Compound  Symmetry  System  Functional  Remark  Result
monoclinic KRbSb2O6  C2/m  -  ML-DFT-HSE06  -  formation enthalpy -1.58 eV/atom
tetragonal Tl2GaBTe4(310) surface  I-42m  -  ML-r²SCAN+rVV10  -  surface energy per unit area 0.32 J m-2
monoclinic B5H5Cl3OS  P2_1/c  -  ML-r²SCAN+rVV10  -  hole effective mass 9.2 mₑ
orthorhombic Ba16Zn2Ag3P11(110) surface  P2_12_12_1  -  ML-DFT-r2SCAN  -  surface energy per unit area 0.57 J m-2
monoclinic Zn6Co5Sn  C2/m  -  ML-DFT-r2SCAN  -  bulk resistivity at room temperature 29.6 μΩ-cm
tetragonal CsAu4S3  I4_1/a  -  ML-DFT-r2SCAN  -  shear modulus 7.3 GPa
tetragonal Mn2Ni4GaSn  P4/mmm  -  ML-DFT-r2SCAN  -  shear modulus 56 GPa
graphite contact to ML BiOI  -  -  ML-r²SCAN+rVV10  -  work of separation without relaxation 0.26 J m-2
rhombohedral Ba2PtIn  R3m  -  ML-DFT-r2SCAN  -  bulk modulus K 16.0 GPa
amorphous (TiO2)0.701(Ta2O5)0.123(B2O3)0.097(Al2O3)0.078  -  -  ML-r²SCAN+rVV10  a learned potential made the glass  ΔE_form -3.11 eV/atom
orthorhombic MnCr3O8(100) surface  Cmc2_1  -  ML-DFT-r2SCAN  -  surface energy per unit area 0.92 J m-2
MgSe  P63/mmc  As on Se's site, in the growth that favours it most  ML-r²SCAN+rVV10 with HSE06 band edges  further charges may be stable  formation energy with the Fermi level at midgap 0.75 eV
β-Ga0.5Al1.5O3/β-Ga2O3 heterojunction, pseudomorphic on β-Ga2O3(001)  -  -  an ML model of a dielectric-dependent hybrid with spin–orbit coupling  this method failed a lab check  conduction band discontinuity ΔEc (positive if higher in the second layer) -1.27 eV
Lu3Hf gate electrode on a-HfSiO4, with 7 interfacial O atoms per nm²  -  -  ML-DFT-r2SCAN  a learned potential made the glass; this method failed a lab check  eWF 3.62 eV
orthorhombic Ca2MnWN4  Pmn2_1  neutral nitrogen-site vacancy (V_N), N-rich limit  ML-DFT-PBEsol  -  E_form 3.31 eV
largely disordered Zr3W gate electrode on a-ZrO2  -  -  ML-DFT-r2SCAN  a learned potential made the glass  ideal work of separation with unrelaxed surfaces 4.35 J m-2